Compound	Space group	System	Theory	E$_{f}$ [eV]
Ag$_{3}$PTe$_{4}$	No. 121	$\mathrm{V_{P}}$ (q = 0) center, P-rich	ML-r2SCAN+rVV10	1.47